Estimated by a model fitted to DFT

orthorhombic Ag3Sn (001)/cubic FeRh (100) was studied in ML-estimated r2SCAN+rVV10, where its interfacial work of separation equals 2.84 J/m². Within ML-estimated r2SCAN+rVV10, cubic LiBr (110)/monoclinic SrNb2O6 (010) is found to have an interfacial work of separation of 0.78 J/m². Fm-3m Al(100) on Pnma LaRhO3(001) was studied in ML-estimated r2SCAN+rVV10 (remark: this method failed a lab check: work of separation), where its interfacial work of separation equals 3.24 J/m². Fm-3m Pd(110) on I-42m Cu2CdSnTe4(101) was studied in ML-estimated r2SCAN+rVV10 (remark: this method failed a lab check: work of separation), where its interfacial work of separation equals 2.7 J/m². C2/m Pt3Si(10-1) on P21/m ZrSe3(101) was studied in ML-estimated r2SCAN+rVV10 (remark: this method failed a lab check: work of separation), where its interfacial work of separation equals 1.09 J/m². cubic RhSi (111)/cubic Si (111) was studied in ML-estimated r2SCAN+rVV10 (remark: this method failed a lab check: work of separation), where its interfacial work of separation equals 3.75 J/m². cubic Laves phase HfMo2 (111)/Cu3Au-type VIr3 (100) was studied in ML-estimated r2SCAN+rVV10, where its interfacial work of separation equals 6.24 J/m². I4/mcm Cr5B3(001) on P4/nmm LaCuOS(001) was studied in ML-estimated r2SCAN+rVV10 (remark: this method failed a lab check: work of separation), where its interfacial work of separation equals 3.51 J/m². Im-3m Li(100) on Fm-3m Co2FeSi(100) was studied in ML-estimated r2SCAN+rVV10, where its interfacial work of separation equals 2.48 J/m². face-centered cubic Au (100)/orthorhombic Nb3B4 (001) was studied in ML-estimated r2SCAN+rVV10, where its interfacial work of separation equals 3.56 J/m². Within ML-estimated r2SCAN+rVV10, D019 Ti3Al (0001)/rhombohedral NiTiO3 (0001) (remark: this method failed a lab check: work of separation) is found to have an interfacial work of separation of 3.02 J/m². orthorhombic ScAlO3 (100)/M-LiTa3O8 (110) was studied in ML-estimated r2SCAN+rVV10, where its interfacial work of separation equals 1.74 J/m². Within ML-estimated r2SCAN+rVV10, tetragonal MgH2 (110)/cubic LaAlO3 (110) is found to have an interfacial work of separation of 1.46 J/m². Within ML-estimated r2SCAN+rVV10, tetragonal NbPd3 (101)/orthorhombic Ti6Ge5 (011) is found to have an interfacial work of separation of 4.14 J/m². Ag (111)/YAlO3 (001) (orthorhombic perovskite structure) was studied in ML-estimated r2SCAN+rVV10 (remark: this method failed a lab check: a work of adhesion's change between two substrates), where its interfacial work of separation equals 0.85 J/m². Pnma TiSi(001) on P63/mmc Mg(10-11) was studied in ML-estimated r2SCAN+rVV10, where its interfacial work of separation equals 1.83 J/m². tetragonal Co2B (101)/tetragonal Hf2Si (101) was studied in ML-estimated r2SCAN+rVV10, where its interfacial work of separation equals 4.29 J/m². half-Heusler YPtSb (100)/half-Heusler HoNiSb (110) was studied in ML-estimated r2SCAN+rVV10, where its interfacial work of separation equals 1.84 J/m². Fd-3m ZnGa2O4(100) on I-42m Cu2CdGeTe4(001) was studied in ML-estimated r2SCAN+rVV10, where its interfacial work of separation equals 0.97 J/m². face-centered cubic Pt (100)/L12 ThRh3 (111) was studied in ML-estimated r2SCAN+rVV10, where its interfacial work of separation equals 4.21 J/m². Within ML-estimated r2SCAN+rVV10, CsCl-type VTc (110)/trigonal La2O2S (01-11) (remark: this method failed a lab check: work of separation) is found to have an interfacial work of separation of 1.57 J/m². Within ML-estimated r2SCAN+rVV10, Pm-3m ScRh3(100) on R-3m B6O(10-11) (remark: this method failed a lab check: work of separation) is found to have an interfacial work of separation of 4.06 J/m². Within ML-estimated r2SCAN+rVV10, tetragonal TiH2 (101)/rhombohedral Sb (0001) is found to have an interfacial work of separation of 0.8 J/m². hexagonal NbB2 (10-11)/trigonal Li2ZrF6 (10-10) was studied in ML-estimated r2SCAN+rVV10 (remark: this method failed a lab check: work of separation), where its interfacial work of separation equals 0.33 J/m². Within ML-estimated r2SCAN+rVV10, Ni (111)/NaTaO3 (010) (orthorhombic perovskite structure) (remark: this method failed a lab check: a work of adhesion's change between two substrates) is found to have an interfacial work of separation of 0.8 J/m². Within ML-estimated r2SCAN+rVV10, Fm-3m Ir2P(110) on Pm-3m Pd3Sn(100) is found to have an interfacial work of separation of 3.61 J/m². orthorhombic TiGe2 (111)/CrB-type NiB (110) was studied in ML-estimated r2SCAN+rVV10, where its interfacial work of separation equals 3.06 J/m². Within ML-estimated r2SCAN+rVV10, hexagonal TiB2 (10-11)/hexagonal Dy (0001) is found to have an interfacial work of separation of 3.38 J/m². Within ML-estimated r2SCAN+rVV10, tetragonal Ta2Ni (101)/monoclinic Ga2O3 (100) (remark: this method failed a lab check: work of separation) is found to have an interfacial work of separation of 1.9 J/m². cubic LuRh2 (111)/cubic Cu3Au (111) was studied in ML-estimated r2SCAN+rVV10, where its interfacial work of separation equals 3.57 J/m². face-centered cubic Pb (110)/rhombohedral As (0001) was studied in ML-estimated r2SCAN+rVV10, where its interfacial work of separation equals 0.53 J/m². Within ML-estimated r2SCAN+rVV10, Ta (110)/WO2 (111) (tugarinovite structure) (remark: this method has passed no lab check, and failed one on pairs that react) is found to have an interfacial work of separation of 3.42 J/m².